Within ML-r²SCAN+rVV10, Y6Sc3SnS9 (space group P3m1) is found to have an energy of formation of -2.15 eV per atom.

Within ML-r²SCAN+rVV10, Rh(001) bonded to MoSi-ended Mo3Si(001) (A15 structure) (remark: this method failed a lab check) is found to have a work of separation of 5.16 J/m².

Within ML-r²SCAN+rVV10, I4mm BaSrTi2O6(110) [perovskite (100)] on P63/mmc Mg(10-11) (remark: this method failed a lab check) is found to have a work of separation of 1.75 J/m².

a Cmc2_1 K2Se3(100)/Pm-3m CsPbBr3(100) stack was studied in ML-r²SCAN+rVV10 (remark: this method failed a lab check), where its work of separation equals 0.41 J/m².

amorphous SiO2/HfO2 with an oxide layer of 75% Lu and 25% Cs was studied in ML-r2SCAN meta-GGA (remark: a learned potential made the glass; this method failed a lab check; the HfO2 is largely crystalline), where its threshold shift equals -0.626 V.

Within ML-r²SCAN with HSE06's shift, glassy In32Sn7Se61 (remark: a learned potential made the glass; this method failed a lab check) is found to have an estimated Tauc gap of 1.13 eV.

Within ML-r²SCAN+rVV10 with HSE06 band edges, Fm-3m SrF2(110) on a Fm-3m SnF3(100) substrate is found to have a valence offset (film less substrate) of -2.55 eV.

Within ML-r²SCAN with hybrid band edges, amorphous Ti0.6Lu0.4Se1.8 on GaN (remark: a learned potential made the glass; this method failed a lab check) is found to have an electron barrier of 0.68 eV.

a bilayer of Cr2Se3 was studied in ML-r²SCAN+rVV10 (remark: this method failed a lab check), where its work of separation equals 0.344 J/m².

RuRhFe6 (space group C2/m) was studied in ML-r2SCAN meta-GGA, where its shear modulus equals 79 GPa.

A dilute Hf solute in Au (space group Fm-3m) was studied in ML-r2SCAN meta-GGA, where its heat of solution from its element equals -1.80 eV.

Ca4Be3(SeO4)F12 (space group P-4) was studied in ML-r²SCAN+rVV10, where its shear modulus equals 35.5 GPa.

Within ML-r2SCAN meta-GGA, PrOF (space group R-3m) is found to have a static permittivity of 12.4.

Within ML-HSE06 hybrid DFT, a Li atom occupying a Hg lattice site in aktashite (Cu6Hg3As4S12) (remark: further charges may be stable) is found to have a transition level above valence band (0/-1) of 0.05 eV.

LuBi8PdWCl12O12 (space group C2/m) was studied in ML-r²SCAN+rVV10, where its shear modulus equals 30.2 GPa.

Within ML-r²SCAN with hybrid band edges, the 4H-SiC/amorphous BLuO3 interface (remark: a learned potential made the glass; this method failed a lab check) is found to have an electron barrier of 1.39 eV.

Within ML-HSE06 hybrid DFT, a N atom occupying an O lattice site in Rb2V(H2P2O7)2·2H2O (space group P-1) (remark: further charges may be stable) is found to have a transition level above valence band (0/-1) of 1.61 eV.

the P6_3/mmc RhTe(10-10)/I4/mmm Ca4P2O(001) interface was studied in ML-r²SCAN+rVV10 with HSE06 band edges (remark: this method failed a lab check), where its electron barrier equals 1.24 eV.

Within ML-HSE06 hybrid DFT, YGa10P6AuSe8 (space group C2221) is found to have an electronic permittivity of 8.4.

Fm-3m PbTe(100) on Fm-3m Fe(100) was studied in ML-r²SCAN+rVV10 (remark: this method failed a lab check), where its work of separation equals 1.65 J/m².

Cs2NaPu3O12 (space group R-3m) was studied in ML-HSE06 hybrid DFT, where its estimated band gap equals 2.63 eV.

Within ML-r²SCAN+rVV10, Pb2ZrHfO6(211) (space group P4mm) is found to have a surface energy of 1.26 J/m².

Sc2NO (space group R-3m) was studied in ML-r2SCAN meta-GGA, where its resistivity at 300 K equals 14.6 μΩ cm.

Within an ML model of the study of adsorption in HSE06+D4 (starting from r²SCAN's structures), the (001) surface of Tb3O4 (space group I41/amd) is found to have an adsorption energy of NH3 by HSE06+D4 of -1.31 eV.

Within ML-r2SCAN meta-GGA, Na2HgO2 (space group I4/mmm) is found to have an electronic permittivity by r2SCAN of 3.37.

YNi2Au3 (space group F-43m) was studied in ML-r2SCAN meta-GGA, where its bulk modulus equals 144 GPa.

Within ML-DFT (PBEsol), Ti4CrAu3 (space group P4/mmm) is found to have a shear modulus of 48.2 GPa.

Be solute in Pd at 600 K was studied in ML-r2SCAN meta-GGA, where its free energy of segregation to grain boundaries equals -0.53 eV.

Within ML-r²SCAN+U, CdFeInTiO6 (space group Pmn2_1) is found to have a hole mass of 4.1 m_e.

Within ML-r2SCAN meta-GGA, La3Ti on amorphous ZrO2 (remark: a learned potential made the glass) is found to have a unrelaxed work of separation of 3.92 J/m².

Within ML-r²SCAN with HSE06 band edges, an Er atom occupying a Mg lattice site in MgGaF5 (space group C222_1) (in the growth that favours it most) (remark: further charges may be stable) is found to have a formation energy with Fermi level in mid gap of -0.36 eV.

the MoS2 monolayer/amorphous Si0.8Zn0.2O1.8 interface was studied in ML-r²SCAN with hybrid band edges (remark: a learned potential made the glass; this method failed a lab check), where its electron barrier equals 2.32 eV.